Task: estimate the ML-r2SCAN+rVV10 result for TiAl (101)/Al-terminated 211 MAX-structured Nb₂AlC (0001) (remark: this method failed a lab check).
Answer: work of separation 3.31 J/m²

Q: What does ML-r2SCAN+rVV10 give for a neutral Ge vacancy in rhombohedral GeSTe₃ (R3̄, No. 148) (under germanium-rich conditions)?
A: The formation energy is 1.10 eV.

Q: What does ML-r²SCAN give for tetragonal Y₆Zn₈Ga₈Ir₃Pd₃ (I4/mmm, No. 139)?
A: The plasma frequency is 3.39 eV.

Q: What does ML-HSE06 give for rhombohedral BaTa₂B₃Rh₃O₁₅ (R3m, No. 160)?
A: The electronic permittivity is 4.71.

Task: estimate the ML-r²SCAN result for Ni6SiB (P4/mmm).
Answer: estimated band gap 0.00 eV

Q: What does ML-r²SCAN give for triclinic Ca₁₅La₁₅Y₄Sc₄ (P1, No. 1)?
A: The bulk modulus is 23.2 GPa.

Q: What does ML-HSE06 give for interstitial H in monoclinic BeGa₂SiN₄ (Pc, No. 7) (remark: further charges may be stable)?
A: The transition level above valence band (+1/0) is 3.53 eV.

Q: What does ML-r²SCAN give for cubic IrHg₄ (110) (Im3̄m, No. 229)?
A: The surface energy is 0.67 J/m2.

Q: What does ML-HSE06 + SOC give for GaSb/Hg0.3125Mg0.6875S on GaAs(001) (remark: this method failed a lab check)?
A: The electron barrier from the first layer into the second is -0.41 eV.

Q: What does ML-r2SCAN with HSE06 band edges give for 6H-SiC (0001̄) with a MoNi₃ overlayer (remark: this method failed a lab check)?
A: The electron barrier is 1.19 eV.

Task: estimate the ML-revTPSS result for cubic NbCo₄Ga₃ (Im3̄m, No. 229).
Answer: formation energy -0.30 eV/atom

Q: What does an ML model of a dielectric-dependent hybrid + SOC give for the β-Al₀.₂₅Ga₁.₇₅O₃/β-Al₁.₂₅In₀.₂₅Ga₀.₅O₃ interface (substrate: β-Al₀.₇₅In₀.₂₅GaO₃(001)) (remark: this method failed a lab check)?
A: The electron barrier from the first layer into the second is 0.47 eV.

Q: What does ML-RPBE give for rhombohedral Tb₄HgS₂ (101̄4) (R3̄m, No. 166)?
A: The adsorption energy of H by RPBE is -0.83 eV.

Task: estimate the ML-r²SCAN result for a neutral Zn vacancy in monoclinic Sr₂IrZn (P2₁/m, No. 11) (under zinc-rich conditions).
Answer: formation energy 1.09 eV

Task: estimate the ML-r²SCAN result for orthorhombic BeCl₂ (110) (Ibam, No. 72).
Answer: ionization potential 8.24 eV

Task: estimate the ML-r2SCAN+rVV10 result for amorphous Si70P17Ti13 oxide (remark: a learned potential made the glass).
Answer: formation energy -2.88 eV/atom

Q: What does ML-HSE06 give for monoclinic ordered CsNa₀.₅Li₀.₅CrF₆ (P2₁/m, No. 11)?
A: The estimated band gap is 3.01 eV.

Task: estimate the ML model of a learned potential result for Ga₁₂Ge₃₄Te₅₄ glass (at.%).
Answer: density 5.31 g/cm³

Task: estimate the ML-r2SCAN+rVV10 with HSE06 band edges result for Mg on Sc's site in ScSbTe3 (Pnma) (in the growth that favours it most) (remark: further charges may be stable).
Answer: formation energy with Fermi level in mid gap 0.13 eV

Q: What does ML-r²SCAN give for the (001) surface of Ta5Os2As (I4/mcm)?
A: The surface energy is 2.08 J/m2.

Q: What does ML-r²SCAN give for the K_Te–Te_K double antisite in rhombohedral K₆CdP₂Te (R3̄m, No. 166) (charge: 0)?
A: The energy to exchange two nearby atoms is 2.67 eV.

Q: What does ML-r2SCAN+rVV10 give for chalcopyrite AgAlTe₂ (101) with a tetragonal SnO₂ (110) overlayer (remark: this method failed a lab check)?
A: The work of separation is 1.17 J/m².

Task: estimate the ML-r²SCAN result for tetragonal NaCe₂Se₄ (I4̄2d, No. 122).
Answer: formation energy -1.94 eV/atom

Q: What does ML-HSE06 + SOC give for the Al₀.₆₂₅Ga₀.₃₇₅N/InN interface (substrate: Al₀.₁₈₇₅Ga₀.₈₁₂₅N(101̄0)) (remark: this method failed a lab check)?
A: The electron barrier from the first layer into the second is -1.58 eV.

Task: estimate the ML-r2SCAN+rVV10 result for rhombohedral In₂GaTe₄ (0001) (R3̄m, No. 166).
Answer: surface energy 0.14 J/m2

Task: estimate the ML-r2SCAN+rVV10 with HSE06 band edges result for the 4H SiC (0001)A/trigonal HfSe₂ (0001) interface.
Answer: valence offset (film less substrate) -1.15 eV

Q: What does ML-r2SCAN+D3 give for Ge₉Si₁₈As₉Te₄₇Se₁₇ glass (at.%) (remark: a learned potential made the glass)?
A: The estimated gap without tail states is 1.28 eV.

Task: estimate the ML-r2SCAN+rVV10 result for rhombohedral Bi (0001) with a cubic CoGa (110) overlayer (remark: this method failed a lab check).
Answer: work of separation 1.12 J/m²

Q: What does ML-r2SCAN+rVV10 on a learned potential's paths give for Ti migration by the vacancy mechanism in TlCoTiS3 (P21/m) (charge: 2, path: the easiest)?
A: The migration barrier is 1.48 eV.

Q: What does ML-r²SCAN give for crystalline IrNb on amorphous HfO2 (remark: a learned potential made the glass; this method failed a lab check)?
A: The effective work function is 4.19 eV.

Q: What does ML-HSE06 + SOC give for the In₀.₅Al₀.₅P/AlAs₀.₃₁₂₅P₀.₆₈₇₅ interface (substrate: GaAs(001)) (remark: this method failed a lab check)?
A: The electron barrier from the first layer into the second is -0.32 eV.

Task: estimate the ML-r2SCAN+rVV10 result for C14F12N2O6Ru (C2/c).
Answer: electron effective mass 8.2 m_e